formula & functional & contact potential difference V$_{CPD}$ [eV] \\
\hline
rock-salt PaAs(100) grown on bcc niobium(100) & ML-r²SCAN+rVV10 & -0.4 \\
fcc silver(100) grown on hexagonal niobium nitride (10-11) & ML-r²SCAN+rVV10 & 0.6 \\